Surrogate-model predictions

Within ML-estimated HSE06 hybrid DFT, a complex of a Sn-on-C substitution and a vacancy on the Si sublattice in 4H-silicon carbide in No. 186 is found to have a complex binding energy (Sn_C^• + V_Si^× → (Sn_C-V_Si)^•, energy released on pairing) of 4.69 eV.